# Approximate values from a learned model for possibly hypothetical materials (not calculations)

ML-r²SCAN run on LaAg2GaAl (Imm2) finished: shear modulus = 29.4 GPa
ML-r2SCAN with HSE06 band edges run on PdGa5 on β-Ga2O3(001) (remark: this method failed a lab check) finished: n-type Schottky barrier height = 0.86 eV